Values estimated by a neural network for real and hypothetical materials:

glassy BCH (atomic ratio B:C:H = 66:22:12, density 2.203 g/cm³) by ML-r2SCAN+rVV10 (remark: a learned potential made the glass) → energy of formation ΔEf 0.25 eV atom⁻¹
melt-quenched amorphous Fe0.53B0.23Hf0.12W0.12 by ML-r²SCAN (remark: a learned potential made the glass) → energy of formation ΔEf 0.01 eV atom⁻¹
amorphous As47Zn24Mg18Sn11 oxide by ML-r2SCAN+rVV10 (remark: a learned potential made the glass) → energy of formation ΔEf -1.88 eV atom⁻¹
amorphous Ti55Zr45 oxynitride with 10% N by ML-r2SCAN+rVV10 (remark: a learned potential made the glass) → energy of formation ΔEf -3.28 eV atom⁻¹
glassy Zr0.5La0.4Y0.1O1.75 by ML-r2SCAN+rVV10 (remark: a learned potential made the glass) → energy of formation ΔEf -3.74 eV atom⁻¹
glassy Fe0.59B0.25Si0.16 by ML-r²SCAN (remark: a learned potential made the glass) → energy of formation ΔEf -0.05 eV atom⁻¹
glassy Sn0.69In0.25Al0.06O1.85 by ML-r2SCAN+rVV10 (remark: a learned potential made the glass) → energy of formation ΔEf -1.83 eV atom⁻¹
glassy Se0.49Ag0.27Si0.24 by ML-r2SCAN+rVV10 (remark: a learned potential made the glass) → energy of formation ΔEf -0.21 eV atom⁻¹
glassy niobium barium oxynitride (Nb0.57Ba0.43O1.006N0.566) by ML-r2SCAN+rVV10 (remark: a learned potential made the glass) → energy of formation ΔEf -2.39 eV atom⁻¹
glassy Sb0.46Te0.39Ga0.09Ge0.06 by ML-r2SCAN+rVV10 (remark: a learned potential made the glass) → energy of formation ΔEf 0.00 eV atom⁻¹
amorphous Sn35Zn25In23Ga17 oxide by ML-r2SCAN+rVV10 (remark: a learned potential made the glass) → energy of formation ΔEf -1.77 eV atom⁻¹
glassy Ta0.64Al0.31Ti0.05O2.17 by ML-r2SCAN+rVV10 (remark: a learned potential made the glass) → energy of formation ΔEf -3.08 eV atom⁻¹
glassy Se0.55Cr0.31In0.14 by ML-r2SCAN+rVV10 (remark: a learned potential made the glass) → energy of formation ΔEf -0.54 eV atom⁻¹
glassy Hf0.38Ta0.24La0.22Mg0.16O1.85 by ML-r2SCAN+rVV10 (remark: a learned potential made the glass) → energy of formation ΔEf -3.48 eV atom⁻¹
glassy indium tin zinc oxide (Sn/(In+Sn+Zn) = 0.33, Zn/(In+Sn+Zn) = 0.31) by ML-r2SCAN+rVV10 (remark: a learned potential made the glass) → energy of formation ΔEf -1.72 eV atom⁻¹
amorphous Lu72Al14In14 oxide by ML-r2SCAN+rVV10 (remark: a learned potential made the glass) → energy of formation ΔEf -3.36 eV atom⁻¹